IrPdY₂ [R3m, rhombohedral] by ML-r²SCAN+rVV10 => quasi-static Q_LSPR (−ε_1/ε_2) at 633 nm 0.11
Ba₃ZnSi₂Mo₁₈Ir₃ [Cmm2, orthorhombic] by ML-r2SCAN => quasi-static Q_LSPR (−ε_1/ε_2) at 633 nm 0.00
SiPt₅Zn₄ [P4/mmm, tetragonal] by ML-r2SCAN => quasi-static Q_LSPR (−ε_1/ε_2) at 633 nm 0.49
GaIrAu₆ [P4/mmm, tetragonal] by ML-r2SCAN => quasi-static Q_LSPR (−ε_1/ε_2) at 633 nm 0.48
Ir₆Be₅O₁₈ [Im-3, cubic] by ML-r2SCAN => quasi-static Q_LSPR (−ε_1/ε_2) at 633 nm 0.00
Pb₃Gd [P6₃/mmc, hexagonal] by ML-r2SCAN => quasi-static Q_LSPR (−ε_1/ε_2) at 633 nm 0.55
ZnCu₃Y₂ [Pmm2, orthorhombic] by ML-r2SCAN => quasi-static Q_LSPR (−ε_1/ε_2) at 633 nm 1.73
Rh₂₁Pt₂₈AgGa₉Mg₁₆ [Cmce, orthorhombic] by ML-r2SCAN => quasi-static Q_LSPR (−ε_1/ε_2) at 633 nm 0.27
Zn₃In₂Ca [P6/mmm, hexagonal] by ML-r2SCAN => quasi-static Q_LSPR (−ε_1/ε_2) at 633 nm 0.71
FeSc₃S [Cmcm, orthorhombic] by ML-r2SCAN => quasi-static Q_LSPR (−ε_1/ε_2) at 633 nm 0.06
AuAg₃MgSr₅ [P4/mmm, tetragonal] by ML-r2SCAN => quasi-static Q_LSPR (−ε_1/ε_2) at 633 nm 0.20
InRh₅Mg₃ [P6₃/mcm, hexagonal] by ML-r2SCAN => quasi-static Q_LSPR (−ε_1/ε_2) at 633 nm 0.42
Ru₁₇NiInGd₂ [R-3m, rhombohedral] by ML-r2SCAN => quasi-static Q_LSPR (−ε_1/ε_2) at 633 nm 0.26
Ti6ZrNb [Amm2] by ML-r2SCAN => quasi-static Q_LSPR (−ε_1/ε_2) at 633 nm 0.13
Eu₆O₅Br [C2/m, monoclinic] by ML-r2SCAN => quasi-static Q_LSPR (−ε_1/ε_2) at 633 nm 0.00
PtFeSn2 [P-3m1] by ML-r2SCAN => quasi-static Q_LSPR (−ε_1/ε_2) at 633 nm 0.31
ZnMg₃SrC [P6/mmm, hexagonal] by ML-r2SCAN => quasi-static Q_LSPR (−ε_1/ε_2) at 633 nm 0.27
Ag₅Se₂ [C2/c, monoclinic] by ML-r2SCAN => quasi-static Q_LSPR (−ε_1/ε_2) at 633 nm 0.00
Ag₄Mg₇Sr₃ [C2/m, monoclinic] by ML-r2SCAN => quasi-static Q_LSPR (−ε_1/ε_2) at 633 nm 1.90
Y₂SrGe₆ [P6/mmm, hexagonal] by ML-r2SCAN => quasi-static Q_LSPR (−ε_1/ε_2) at 633 nm 0.48
Ti₄GeN₃ [P6₃/mmc, hexagonal] by ML-r2SCAN => quasi-static Q_LSPR (−ε_1/ε_2) at 633 nm 0.53
Ga₂Cu₄Zr₃ [P-4m2, tetragonal] by ML-r2SCAN => quasi-static Q_LSPR (−ε_1/ε_2) at 633 nm 0.05
In₄IrAg₃Ba₂ [P4mm, tetragonal] by ML-r2SCAN => quasi-static Q_LSPR (−ε_1/ε_2) at 633 nm 0.84
Ir₃Ni₉Ga₁₂Ca₂Ba₄ [P6₃/mmc, hexagonal] by ML-r2SCAN => quasi-static Q_LSPR (−ε_1/ε_2) at 633 nm 0.23